MgCaV2O7 in Pnma, Ca migration by the vacancy mechanism, charge: 2, path: the easiest | ML-HSE06 on a learned potential's paths | diffusion barrier: 1.41 eV
ZrB4 in Pnma, no. 62, Zr vacancy (Va_Zr) diffusion, path: the easiest | ML-HSE06 on a learned potential's paths | diffusion barrier: 3.51 eV
NaTlCeF6 in P-31c, no. 163, F vacancy (Va_F) diffusion, ion charge: -1, path: the easiest | ML-r2SCAN on a learned potential's paths | diffusion barrier: 0.27 eV
K6TeO6 in R-3, K migration by the interstitial mechanism, charge: 1, path: the easiest | ML-HSE06 on a learned potential's paths | diffusion barrier: 0.32 eV
ordered ZrGe0.125Si0.875 in P-1, no. 2, Si vacancy (Va_Si) diffusion, path: the easiest | ML-r2SCAN on a learned potential's paths | diffusion barrier: 1.14 eV
Ba3RuP3 in Cm, no. 8, Ba vacancy (Va_Ba) diffusion, path: the easiest | ML-r2SCAN on a learned potential's paths | diffusion barrier: 0.83 eV
GdIr3Pd in Pm-3m, no. 221, Ir vacancy (Va_Ir) diffusion, path: the easiest | ML-r2SCAN on a learned potential's paths | diffusion barrier: 1.94 eV
CaZrTi2O7 in P-1, no. 2, Ca vacancy (Va_Ca) diffusion, ion charge: 2, path: the easiest | ML-HSE06 on a learned potential's paths | diffusion barrier: 2.08 eV
ordered Mg0.5Cd0.5S in Pmc21, no. 26, interstitial S diffusion, path: the easiest | ML-r2SCAN+rVV10 on a learned potential's paths | diffusion barrier: 0.61 eV
Ca3Sc(CN2)2F5 in Cm, no. 8, interstitial F diffusion, ion charge: -1, path: the easiest | ML-HSE06 on a learned potential's paths | diffusion barrier: 0.31 eV
Mg2Ti7O16 in Cc, no. 9, Mg vacancy (Va_Mg) diffusion, ion charge: 2, path: the easiest | ML-r2SCAN on a learned potential's paths | diffusion barrier: 1.23 eV
AlGa3P4 in P-43m, Al migration by the interstitial mechanism, charge: 3, path: the easiest | ML-HSE06 on a learned potential's paths | diffusion barrier: 1.28 eV